Machine-learning estimates, not calculations

ZnSe [F-43m], migration of the Ge_Zn–V_Zn pair, zinc-blende, q=0 by estimated r2SCAN => migration barrier 1.75 eV
hexagonal La2O3, O_i–Mn_i by ML-estimated HSE06 => binding energy of the complex ((Mn_i-O_i)²⁺ formed from Mn_i²⁺ + O_i⁰, energy cost of separating the pair) 0.85 eV
cassiterite (SnO2), N_O–C_Sn by ML-estimated HSE06 => binding energy of the complex ((C_Sn-N_O)⁰ formed from C_Sn⁰ + N_O⁰, energy cost of separating the pair) 0.8 eV
beta-Ga2O3 [C2/m], Cd_Ga–Be_Ga by estimated HSE06 => binding energy of the complex ((Be_Ga-Cd_Ga)²⁺ formed from Be_Ga⁺ + Cd_Ga⁺, energy cost of separating the pair) 0.55 eV
alpha-Al2O3, N_i–C_O by estimated HSE06 => binding energy of the complex (p-type limit, EF = Ev, energy cost of separating the pair) -1.98 eV
wurtzite ZnO, C_O–Al_Zn by ML-estimated HSE06 => binding energy of the complex (n-type limit, EF = Ec, energy cost of separating the pair) 0.72 eV
sinoite (Si2N2O), Se_O–Cl_N by ML-predicted HSE06 => binding energy of the complex ((Cl_N-Se_O)⁰ formed from Cl_N⁰ + Se_O⁰, energy cost of separating the pair) 0.54 eV
molybdenite (MoS2) [P6_3/mmc], Si_Mo–N_S by ML-HSE06 (remark: shallow levels aren't counted) => (−/2−) defect level above the top of the valence band 0.92 eV
β-Si3N4, Fe_i–Sn_Si by ML-predicted HSE06 => binding energy of the complex ((Sn_Si-Fe_i)²⁻ formed from Sn_Si²⁻ + Fe_i⁰, energy cost of separating the pair) 0.67 eV
wurtzite AlN [P63mc], Fe on Al's site next to interstitial C by surrogate HSE06 => binding energy of the complex ((Fe_Al-C_i)³⁻ formed from Fe_Al⁻ + C_i²⁻, energy cost of separating the pair) -0.1 eV
ordered Hf0.5Zr0.5O2 [Pc], V_Zr–V_Zr, ordered alloy by surrogate HSE06 (remark: shallow levels aren't counted) => (3−/4−) defect level above the top of the valence band 2.08 eV
MgO [Fm-3m], Re on Mg's site next to Re on Mg's site by estimated HSE06 (remark: shallow levels aren't counted) => (+/0) defect level above the top of the valence band 4.67 eV
HfO2 [Pca21], P on O's site next to interstitial N by ML-predicted HSE06 => binding energy of the complex (neutral defects, energy cost of separating the pair) 1.74 eV
alpha-quartz GeO2 [P3_121], H_i–W_Ge by ML-HSE06 (remark: shallow levels aren't counted) => (3+/2+) defect level above the top of the valence band 2.22 eV
zinc-blende InP [F-43m], Mn_i–P_In by ML-estimated HSE06 (remark: shallow levels aren't counted) => (3+/2+) defect level above the top of the valence band 0.13 eV
4H-SiC [P6_3mc], V_C–As_C by estimated HSE06 => binding energy of the complex ((As_C-V_C)³⁺ formed from As_C⁺ + V_C²⁺, energy cost of separating the pair) -0.2 eV
cubic Y2O3, Cl_i–V_O by ML-predicted HSE06 (remark: shallow levels aren't counted) => (+/0) defect level above the top of the valence band 4.13 eV
Ge-I, Mn_i–Li_i by ML-HSE06 => binding energy of the complex ((Li_i-Mn_i)⁺ formed from Li_i⁺ + Mn_i⁰, energy cost of separating the pair) 0.3 eV
ZnTe [F-43m], Mo_Zn–C_Te by surrogate HSE06 (remark: shallow levels aren't counted) => (−/2−) defect level above the top of the valence band 1.43 eV
BeO [P63mc], Ge migration by the interstitial mechanism, wurtzite, charge +2 by ML-estimated r2SCAN => migration barrier 1.67 eV
CdTe [F-43m], interstitial Ti (Ti_i) diffusion, zinc-blende, q=+4 by ML-predicted r2SCAN => migration barrier 1.32 eV
alpha-quartz SiO2 [P3221], Al on Si's site next to Cu on Si's site by ML-predicted HSE06 => binding energy of the complex ((Al_Si-Cu_Si)⁻ formed from Al_Si⁻ + Cu_Si⁰, energy cost of separating the pair) 0.85 eV
cuprite (Cu2O), Ni_i–Cl_O by ML-estimated HSE06 (remark: shallow levels aren't counted) => (0/−) defect level above the top of the valence band 1.42 eV
diamond cubic Si [Fd-3m], vacancy of Si next to interstitial Fe by surrogate HSE06 => binding energy of the complex ((V_Si-Fe_i)²⁻ formed from V_Si²⁻ + Fe_i⁰, energy cost of separating the pair) 1.92 eV
ZrSiO4 [I4_1/amd], interstitial N (N_i) diffusion, zircon-type, q=-1 by surrogate r2SCAN => migration barrier 1.34 eV
cubic Sc2O3 [Ia-3], Br on O's site next to interstitial F by ML-predicted HSE06 => binding energy of the complex ((Br_O-F_i)²⁺ formed from Br_O⁺ + F_i⁺, energy cost of separating the pair) 1.36 eV
c-In2O3, Na_i–C_In by ML-estimated HSE06 => binding energy of the complex ((C_In-Na_i)³⁺ formed from C_In²⁺ + Na_i⁺, energy cost of separating the pair) 0.13 eV
anatase TiO2, Cl_i–Y_Ti by ML-predicted HSE06 => binding energy of the complex ((Y_Ti-Cl_i)⁺ formed from Y_Ti⁰ + Cl_i⁺, energy cost of separating the pair) 0.39 eV
InGaZnO4 [P2/m], P on Ga's site next to a vacancy of Ga, an ordered alloy by estimated HSE06 (remark: shallow levels aren't counted) => (2+/0) defect level above the top of the valence band 1.03 eV
monoclinic ZrO2 [P2_1/c], Ti_Zr–Ta_Zr by ML-predicted HSE06 (remark: shallow levels aren't counted) => (2+/+) defect level below the bottom of the conduction band 5 eV
GaN [P63mc], Cu migration by the interstitial mechanism, wurtzite, charge +2 by ML-estimated HSE06 => migration barrier 0.85 eV
rhombohedral LaAlO3 [R-3c], Ga on Al's site next to a vacancy of Al by ML-predicted HSE06 (remark: shallow levels aren't counted) => (0/3−) defect level above the top of the valence band 1.11 eV